Calculated results with some random noise added

approximate HSE06 gives a complex of Sc substituting for Hf and S substituting for O in monoclinic hafnia (remark: the host may rearrange around S_O–Sc_Hf(+7); S_O–Sc_Hf(+7) may not be converged; S_O–Sc_Hf(+5) may not be converged; a level of S_O–Sc_Hf may be missing) a transition level above valence band (+7/+5) of 0.65 eV.
approximate HSE06 gives Al on Zr's site next to Si on Hf's site in HfZrO4 in Pc (an ordered alloy) a transition level above valence band (0/-1) of 1.2 eV.
approximate HSE06 predicts that a complex of Sn on a lattice site and Ga on a lattice site in Si (silicon) has a binding energy (positive if they attract) (Fermi level at the conduction band's bottom) of -0.16 eV.
approximate HSE06 gives Si on B's site next to interstitial H in h-BN in P63/mmc a binding energy (positive if they attract) (Si_B(+1) + H_i(+1) → Si_B–H_i(+2)) of -0.24 eV.
approximate HSE06 gives a complex of Ge substituting for Al and Ge substituting for Al in AlN (aluminum nitride) a binding energy (positive if they attract) (between neutral defects) of 1.98 eV.
approximate HSE06 gives Ru hopping between interstitial positions in 4H-silicon carbide in P6_3mc, #186 (q = +2) a migration barrier (within the (0 0 1) plane) of 3.33 eV.
approximate r²SCAN gives Pd hopping between interstitial positions in garnet YAG in Ia-3d, #230 (q = 0) a migration barrier (in all three dimensions) of 0.66 eV.
approximate r²SCAN gives Co hopping between interstitial positions in rhombohedral yttrium oxyfluoride in R-3m, #166 (q = +1, unpaired electrons: 2) (remark: In r2SCAN the search met a form with two or more host atoms on other elements' sites, 1.6 eV under the path's top) a migration barrier (within the (0 0 1) plane) of 2.07 eV.